Compound & Space group & Case & Method & Remark & (+1/0) CTL above the VBM [eV] \\
\hline
Na2Al8TlIn3P13 & P-1 & tin substitutional on indium (Sn_In) & ML-r²SCAN+rVV10 with HSE06 band edges & further charges may be stable & 1.0 \\